Output of a DFT surrogate for real and hypothetical materials (not first-principles results)

Compound, Method, Remark, Average bond distance [Å]
amorphous Zn46Sn33Al21 oxide, ML-r²SCAN+rVV10, a learned potential made the glass, 1.985
amorphous Co59P32Fe9, ML-r2SCAN meta-GGA, a learned potential made the glass, 2.462
a-SiCaPOx (Si:Ca:P = 58:26:16), ML-r²SCAN+rVV10, a learned potential made the glass, 1.871
a-SnInHfAlOx (Sn:In:Hf:Al = 33:32:30:5), ML-r²SCAN+rVV10, a learned potential made the glass, 2.097
amorphous Si64La30Sr6 oxide, ML-r²SCAN+rVV10, a learned potential made the glass, 2.077
"a-Mg–As–Se (33 at.% Mg, 26 at.% As and 41 at.% Se)", ML-r²SCAN+rVV10, a learned potential made the glass, 2.458
"a-Al-Ca-O-N (cation ratio Al:Ca = 79:21, N/(N+O) = 0.57)", ML-r²SCAN+rVV10, a learned potential made the glass, 2.018
amorphous In22Si58Te20, ML-r²SCAN+rVV10, a learned potential made the glass, 2.578
amorphous Sn82Co10Mg8 oxide, ML-r²SCAN+rVV10, a learned potential made the glass, 2.063
"Fe–Nb–Co metallic glass (63 at.% Fe, 24 at.% Nb and 13 at.% Co)", ML-r2SCAN meta-GGA, a learned potential made the glass, 2.674
amorphous N56Bi44 oxide, ML-r²SCAN+rVV10, a learned potential made the glass, 2.064
"amorphous tin indium aluminum oxide (In/(Sn+In+Al) = 0.15, Al/(Sn+In+Al) = 0.08)", ML-r²SCAN+rVV10, a learned potential made the glass, 2.066
amorphous B95Ge5 oxide, ML-r²SCAN+rVV10, a learned potential made the glass, 1.451
a-Ag–S (33 at.% Ag and 67 at.% S), ML-r²SCAN+rVV10, a learned potential made the glass, 2.488
a-AlSiZrOx (Al:Si:Zr = 46:31:23), ML-r²SCAN+rVV10, a learned potential made the glass, 1.852
a-HfZrAlOx (Hf:Zr:Al = 67:19:14), ML-r²SCAN+rVV10, a learned potential made the glass, 2.080
"a-Si-Sr-B-O-N (cation ratio Si:Sr:B = 54:26:20, N/(N+O) = 0.42)", ML-r²SCAN+rVV10, a learned potential made the glass, 2.035
"a-Si:H (22 at.% H, 3.016 g/cc)", ML-r²SCAN+rVV10, a learned potential made the glass, 2.230
"a-Si-Y-O-N (cation ratio Si:Y = 74:26, N/(N+O) = 0.05)", ML-r²SCAN+rVV10, a learned potential made the glass, 1.874
"a-Si0.462B0.537:H (20 at.% H, 1.946 g/cc)", ML-r²SCAN+rVV10, a learned potential made the glass, 2.008
a-ZnSiTeOx (Zn:Si:Te = 72:14:14), ML-r²SCAN+rVV10, a learned potential made the glass, 1.934
"a-W-B-Al-La-O-N (cation ratio W:B:Al:La = 79:11:7:3, N/(N+O) = 0.38)", ML-r²SCAN+rVV10, a learned potential made the glass, 1.963
"Fe–Co–B metallic glass (55 at.% Fe, 18 at.% Co and 27 at.% B)", ML-r2SCAN meta-GGA, a learned potential made the glass, 2.418
amorphous W57Si43 oxide, ML-r²SCAN+rVV10, a learned potential made the glass, 1.769